Compound; Theory; Remark; Result
orthorhombic AlGaN2(100) [wurtzite (11-20)] grown on half-Heusler YPtSb(110); ML-r2SCAN+rVV10 with HSE06 band edges; -; valence band discontinuity ΔEv (positive if higher in AlGaN2) -2.63 eV
rhombohedral RbDyS2(10-14) grown on trigonal Mg4Ta2O9(0001); ML-r2SCAN+rVV10 with HSE06 band edges; 4f levels left out; valence band discontinuity ΔEv (positive if higher in RbDyS2) 2.04 eV
rhombohedral RbTmS2(10-14) grown on orthorhombic ZnGeN2(100); ML-r2SCAN+rVV10 with HSE06 band edges; 4f levels left out; valence band discontinuity ΔEv (positive if higher in RbTmS2) 0.11 eV
tetragonal AgLaOS(001) grown on orthorhombic BaTiO3(100); ML-r2SCAN+rVV10 with HSE06 band edges; -; valence band discontinuity ΔEv (positive if higher in AgLaOS) 1.68 eV
hexagonal BaNiO3(10-10) grown on hexagonal MoTe2(0001); ML-r2SCAN+rVV10 with HSE06 band edges; -; valence band discontinuity ΔEv (positive if higher in BaNiO3) -0.77 eV
wurtzite-stannite Cu2ZnSiS4(010) grown on monoclinic La2Si2O7(001); ML-r2SCAN+rVV10 with HSE06 band edges; -; valence band discontinuity ΔEv (positive if higher in Cu2ZnSiS4) 2.44 eV
Pm-3m Ca3SnO(110) on Fm-3m K2O(111); ML-r2SCAN+rVV10 with HSE06 band edges; -; valence band discontinuity ΔEv (positive if higher in Ca3SnO) 3.00 eV
Fm-3m SrF2(110) on Ia-3 Y2O3(110); ML-r2SCAN+rVV10 with HSE06 band edges; -; valence band discontinuity ΔEv (positive if higher in SrF2) -3.00 eV
cubic KHgF3(100) grown on hexagonal CdS(0001)A; ML-r2SCAN+rVV10 with HSE06 band edges; -; valence band discontinuity ΔEv (positive if higher in KHgF3) -0.63 eV
C2/c Bi2Se3O10(100) on Ibam SiSe2(010); ML-r2SCAN+rVV10 with HSE06 band edges; -; valence band discontinuity ΔEv (positive if higher in Bi2Se3O10) -2.52 eV
orthorhombic Sr2In2O5(100) grown on tetragonal CuGaSe2(110); ML-r2SCAN+rVV10 with HSE06 band edges; -; valence band discontinuity ΔEv (positive if higher in Sr2In2O5) -0.57 eV
trigonal SrMg2N2(0001) grown on cubic SnSe(110); ML-r2SCAN+rVV10 with HSE06 band edges; -; valence band discontinuity ΔEv (positive if higher in SrMg2N2) -0.90 eV